Estimated by a model fitted to DFT

Compound, Space group, System, Method, Result
bixbyite In2O3, -, Be on In's site next to Mo on In's site, ML-estimated HSE06, binding energy of the complex formed via Be_In(-1) + Mo_In(+2) → Be_In–Mo_In(+1) 1.04 eV
zinc-blende InP, F-43m, Be on In's site next to Ta on In's site, estimated HSE06, neutral-state association energy 1.51 eV
α-quartz SiO2, -, C at an interstitial site and one H atom in an interstitial position on neighbouring sites, estimated HSE06, defect-pair binding energy for C_i(+2) + H_i(+1) → C_i–H_i(+3) -1.65 eV
4H-SiC, -, nearest-neighbor pair of K substituting for Si and Al at a Si site, ML-HSE06, binding energy (Fermi level at the conduction band's bottom) -1.2 eV